- (0001)-oriented Ca2YN2 surface (R-3m): ML-r2SCAN meta-GGA work function Φ 3.67 eV
- (0001)-oriented YGa2Te4 surface (R-3m): ML-rev-vdW-DF2 work function Φ 4.20 eV
- TaIr on Ga2AsP(001): ML-r2SCAN meta-GGA γ_int 1.18 J m⁻²
- a-Al0.5La0.46Zn0.04O1.48: ML-r2SCAN with HSE06's shift (remark: a learned potential made the glass; this method failed a lab check) predicted optical band gap (Tauc) 5.59 eV
- ZrBAs (P4/nmm): ML-r2SCAN meta-GGA shear modulus 84 GPa
- amorphous Si70N30 oxynitride with 11% N: ML-r2SCAN+rVV10 (remark: a learned potential made the glass) formation energy per atom -2.39 eV atom⁻¹
- chalcopyrite copper indium telluride (001) on top of cubic gallium arsenide (100), coincidence cell 2: ML-r2SCAN+rVV10 (remark: this method failed a lab check) work of separation 1.85 J m⁻²
- Cs4VSe4 (P-421c), interstitial Cs: ML-HSE06 hybrid DFT (remark: further charges may be stable) E(+1/0) - E_VBM 1.40 eV